ML-DFT-HSE06 predicts that the As1 Gd3 O7(111) surface (Cmcm) (from the bulk band edges) has a valence band maximum below the vacuum level of 6.74 eV.
ML-DFT-r2SCAN predicts that SiLaCaOx glass (Si:La:Ca = 55:37:8) (remark: a learned potential made the glass) has a total dielectric constant (electronic + ionic) of 11.9.